- PdTeO4 (Pna21, #33): ML-r2SCANh ion-clamped dielectric constant 6.45
- MnBe2ZnSe4 (P63/mmc): ML-r2SCANh ion-clamped dielectric constant 6.15
- BaSe2O5 (barium diselenite) (C2/c, #15): ML-HSE06 hybrid DFT ion-clamped dielectric constant 3.08
- PtAs2O6 (P-31m, #162): ML-PBEsol+U ion-clamped dielectric constant 5.91
- CrNiO6 (Pbam, #55): ML-r2SCAN+U+rVV10 and HSE06 ion-clamped dielectric constant 5.32
- Mn2CuAg3Te2S12 (Cc, #9): ML-r2SCAN+U and HSE06 ion-clamped dielectric constant 9.1
- NaInZr2O6 (P21/m, #11): ML-PBE0 ion-clamped dielectric constant 3.79
- KRhCdH6 (P312, #149): ML-r2SCAN meta-GGA ion-clamped dielectric constant 3.92